Estimated by a model fitted to DFT

ML-r2SCAN+rVV10 run on tetragonal Hf2Ge(211) on a bcc lithium(110) substrate finished: work of separation = 1.86 J/m²
ML-r2SCAN+rVV10 run on orthorhombic ruthenium diboride (100) on a tetragonal Cu2HgSiTe4(103) substrate (remark: this method failed a lab check: work of separation) finished: work of separation = 1.47 J/m²
ML-r2SCAN+rVV10 run on rhombohedral RbTbSe2(10-14) on a tetragonal copper gallium sulfide (110) substrate finished: work of separation = 0.46 J/m²
ML-r2SCAN+rVV10 run on cubic praseodymium hexaboride (111) on a hexagonal lanthanum(0001) substrate finished: work of separation = 2.23 J/m²
ML-r2SCAN+rVV10 run on P-6m2 MoP(10-10) on Fd-3m TiW(110) [bcc (110)] finished: work of separation = 4.64 J/m²
ML-r2SCAN+rVV10 run on MgB-terminated magnesium diboride (10−14) (aluminium diboride structure)/silver(001) interface (remark: this method has passed no lab check, and failed one on pairs that react) finished: work of separation = 1.99 J/m²
ML-r2SCAN+rVV10 run on L12 ScRh3(100) on a hexagonal aluminum diboride (10-11) substrate finished: work of separation = 4.89 J/m²
ML-r2SCAN+rVV10 run on trigonal cadmium metaarsenate (10-12) on a cubic sodium fluoride (100) substrate finished: work of separation = 0.57 J/m²
ML-r2SCAN+rVV10 run on CsCl-type TbZn(111) on an A15 Nb3Te(111) substrate finished: work of separation = 3.13 J/m²
ML-r2SCAN+rVV10 run on Fddd TiGe2(010) on F-43m InP(111)B (remark: this method failed a lab check: work of separation) finished: work of separation = 1.39 J/m²
ML-r2SCAN+rVV10 run on perovskite neodymium scandate (100) on a tetragonal Ga2AsP(112) [zincblende (110)] substrate finished: work of separation = 1.45 J/m²
ML-r2SCAN+rVV10 run on tetragonal zirconium monosulfide (001) on an orthorhombic Nb3B4(001) substrate finished: work of separation = 2.41 J/m²
ML-r2SCAN+rVV10 run on rhombohedral RbDyO2(10-14) on a rhombohedral NaErS2(0001) substrate finished: work of separation = 0.7 J/m²
ML-r2SCAN+rVV10 run on β-Mo2N(101) on a cubic TiPtSn(100) substrate (remark: this method failed a lab check: work of separation) finished: work of separation = 3.83 J/m²
ML-r2SCAN+rVV10 run on P63/mmc Ti3AlC2(0001) on Pm-3m HoMg(100) finished: work of separation = 2.79 J/m²
ML-r2SCAN+rVV10 run on orthorhombic BaPd(010) on a stannite Cu2CdSnTe4(001) substrate (remark: this method failed a lab check: work of separation) finished: work of separation = 1.67 J/m²